Surrogate-model predictions

## cuprite Cu2O, interstitial Mo carrying total charge +1
ML-r2SCAN results
hopping barrier for long-range diffusion: 0.68 eV

## AlAs, F_As + V_As complex [+1], zinc-blende
ML-HSE06 results
rate-limiting migration barrier: 2.61 eV

## 3C-SiC, -2 state of the S_Si-V_Si pair
ML-predicted r2SCAN results
migration barrier: 4.33 eV

## TiO2, In on interstitial sites with charge +1, rutile
ML-predicted HSE06 results
migration enthalpy: 1.17 eV

## GeO2 (germania) [P42/mnm], interstitial vanadium diffusion, rutile, 2+ charge state
surrogate r2SCAN results
migration barrier: 1.18 eV

## GaP, C_P–V_P complex in the +2 charge state, zinc-blende
ML-estimated r2SCAN results
energy barrier for diffusion (excluding formation): 2.38 eV

## tetragonal ZrO2, Au on interstitial sites [-1]
estimated r2SCAN results
hopping barrier for long-range diffusion: 1.25 eV

## WS2, -1 state of Ta atom at an interstitial site, bulk 2H
ML-estimated HSE06 results
kinetic barrier to long-range diffusion: 1.57 eV